ML estimates for real and hypothetical materials (not calculations):

crystal & symmetry & case & theory & remark & result \\
\hline
cubic SrTiO3(100)/monoclinic BiSe2(100) heterointerface & - & - & ML-r2SCAN+rVV10 with HSE06 band edges & - & ΔE_v (SrTiO3 relative to BiSe2) -2.04 eV \\
amorphous Si52Ba48 oxynitride with 40% N & - & - & ML-r2SCAN & a learned potential made the glass & static relative permittivity 12.9 \\
Ca6InBi2I2Br & I-42m & (001) surface & an ML model of the study of adsorption in HSE06 (starting from r2SCAN+rVV10's structures) & - & HSE06 ΔE_ads(H) 0.05 eV \\
AgNbO3/PbGeO3 on NdGaO3(001) & - & - & an ML model of a dielectric-dependent hybrid + SOC & this method failed a lab check & ΔE_c (PbGeO3 relative to AgNbO3) -1.27 eV \\
Be3Zn6Ga6Sn2Te14Se3 & Cmc2_1 & - & ML-DD-RSH-CAM with spin-orbit coupling & - & estimated band gap E_g 1.31 eV \\
Y & Pm-3n & dilute Mg solute & ML-r2SCAN & - & solution enthalpy referenced to the pure solute element -0.08 eV \\
amorphous Si41Sn38As21 oxide & - & - & ML-r2SCAN+rVV10 & a learned potential made the glass & energy of formation -2.15 eV/atom \\
TiS3 monolayer on an IrO2(110) electrode & - & - & ML-r2SCAN+rVV10 & - & unrelaxed interfacial cleavage energy 1.40 J/m² \\
amorphous Fe57Ti20B18Sc5 & - & - & ML-r2SCAN & a learned potential made the glass; the modulus is about 15% above a fully relaxed glass's & Young's modulus 141 GPa \\
Ca3SeO6 & P21/c & - & ML-r2SCAN & - & high-frequency relative permittivity 3.60 \\
GdSiTe3 & Pbca & - & ML-r2SCAN+rVV10 & - & compression modulus 34.5 GPa \\
amorphous Sb37Se50Te13 & - & - & ML-r2SCAN with HSE06's shift & a learned potential made the glass; this method failed a lab check & estimated optical band gap (Tauc) 1.15 eV \\
ZrCuPd2 & I4/mmm & (103) surface plane & ML-r2SCAN & - & WF 4.12 eV \\
BiOI monolayer on a graphite electrode & - & - & ML-r2SCAN+rVV10 with HSE06 band edges & this method failed a lab check & Schottky barrier to the conduction band -0.15 eV \\
Sr0.5Pb0.5TiO3/Sr0.5Pb0.5Zr0.5Ti0.5O3 on AgNbO3(001) & - & - & an ML model of a dielectric-dependent hybrid + SOC & this method failed a lab check & ΔE_v (Sr0.5Pb0.5TiO3 relative to Sr0.5Pb0.5Zr0.5Ti0.5O3) 0.06 eV \\
Ca2CuPaSe6 & C2/m & - & ML-r2SCAN+U & - & hole mass 1.10 m₀ \\
As0.19Sb0.22Se0.59 glass & - & - & an ML model of a learned potential & - & ρ_mass 4.78 g/cc \\
InGaAs (In fraction 0.9375)/InAlAs (In fraction 0.25) on InP(001) & - & - & ML-HSE06 + SOC & this method failed a lab check & ΔE_v (In0.9375Ga0.0625As relative to In0.25Al0.75As) 0.44 eV \\
Ca2PtGeO6 & C2/m & - & ML-r2SCAN & - & estimated band gap E_g 1.53 eV \\
Li5Mg6Pt4 & Pmma & - & ML-r2SCAN & - & compression modulus 63 GPa \\
Zn0.76In0.09Hf0.1Ga0.05O1.17 glass & - & - & ML-r2SCAN+rVV10 & a learned potential made the glass & energy of formation -1.89 eV/atom \\
CoAl(110) on BN(110) (zinc blende structure) & - & - & ML-r2SCAN+rVV10 with HSE06 band edges & - & Schottky barrier to the conduction band 3.08 eV \\
crystalline La3NbN4 on amorphous ZrO2 with 2 O/nm² between them & - & - & ML-r2SCAN & a learned potential made the glass & work of separation with slabs frozen at the interface geometry 3.84 J/m² \\
Cu3Ge2Sb & P63/mmc & (10-10) surface & ML-r2SCAN & - & surface energy 0.65 J/m² \\
VW2ReO12 & P-1 & (001) surface plane & ML-r2SCAN+rVV10 & - & ionization energy 8.45 eV \\
SbFeSe & Pbca & - & ML-HSE06 & - & estimated band gap E_g 1.26 eV \\
CuAu(101) on Mg-ended MgB2(0001) (aluminium diboride structure) & - & - & ML-r2SCAN+rVV10 & this method failed a lab check & W_sep 2.79 J/m² \\
amorphous Ta0.9Be0.1O2.01N0.22 on Si & - & - & ML-r2SCAN with hybrid band edges & a learned potential made the glass; this method failed a lab check & ΔE_c (barrier for electrons) 0.49 eV \\
manganese & I-43m & dilute Sb dopant & ML-r2SCAN & - & solution enthalpy referenced to the pure solute element -0.29 eV \\
BaWO4(101) with a Pt3Sn(111) overlayer & - & - & ML-r2SCAN+rVV10 with HSE06 band edges & - & Schottky barrier to the conduction band 3.13 eV \\
SrZnSn2Se4 & P-42c & - & ML-r2SCAN+rVV10 & - & compression modulus 41.6 GPa \\
NaCu3TiS4 & P-43m & (210) surface plane & ML-r2SCAN & - & surface energy 0.54 J/m² \\